Crystal & Symmetry & Case & Theory & Result \\
\hline
FePb$_{2}$SbS$_{5}$ & Pnma, No. 62 & at 300 K & ML-r2SCAN+rVV10 & phonon thermal conductivity of the isotopically pure crystal 0.86 W/(m·K) \\
TaC2O6 & P-4 & at 300 K & ML-DFT (r2SCAN) & phonon thermal conductivity of the isotopically pure crystal 2.01 W/(m·K) \\
Cd2Ga2S5 & C2 & - & ML-r2SCAN+rVV10 & average lattice thermal conductivity κ$_{L}$ at 300 K without isotope scattering (Boltzmann transport equation, r2SCAN) 4.5 W/(m·K) \\
Mo$_{2}$K$_{2}$Cs$_{3}$FrF$_{12}$ & P2$_{1}$, No. 4 & - & ML-DFT (r2SCAN) & average lattice thermal conductivity κ$_{L}$ at 300 K without isotope scattering (Boltzmann transport equation, r2SCAN) 0.50 W/(m·K) \\